a (1 1 0)-oriented CaTe surface (space group F-43m, #216) was studied in ML-r2SCAN meta-GGA, where its IP equals 5.51 eV.
Within ML-r2SCAN+rVV10, the (120) surface of RhPSe (space group Pmn21) is found to have an IP of 5.21 eV.
Within ML-r2SCAN+rVV10, the (210) surface of LaBiF6 (space group Pmn21) is found to have an IP of 8.00 eV.
a (0 2 1)-oriented ZnGaGeN3 surface (space group C222, #21) was studied in ML-r2SCAN meta-GGA, where its IP equals 5.79 eV.
a (0 1 1)-oriented Mg3AlSb8As3P4 surface (space group P2221, #17) was studied in ML-r2SCAN+rVV10, where its IP equals 4.90 eV.
a (1 0 2)-oriented MgGa2Se4 surface (space group I-42m, #121) was studied in ML-r2SCAN+rVV10, where its IP equals 6.14 eV.
a (1 0 -2)-oriented Rb2TeI6 surface (space group P21/c, #14) was studied in ML-r2SCAN+rVV10, where its IP equals 6.08 eV.
Within ML-r2SCAN meta-GGA, the (102) surface of Ag4I3Cl (space group I-42m) is found to have an IP of 6.07 eV.
Within ML-r2SCAN meta-GGA, a (21-31)-oriented Zn3Cd3BiAs3P2 surface (space group P-6m2, #187) is found to have an IP of 4.64 eV.
Within ML-r2SCAN meta-GGA, a (0 1 0)-oriented Ag2HgSiSe3S surface (space group Pmn21, #31) is found to have an IP of 5.42 eV.
Within ML-r2SCAN meta-GGA, a (11-20)-oriented WO3 surface (space group R3c, #161) is found to have an IP of 8.49 eV.
a (0001)-oriented BiOF surface (space group R-3m, #166) was studied in ML-r2SCAN+D4, where its IP equals 6.68 eV.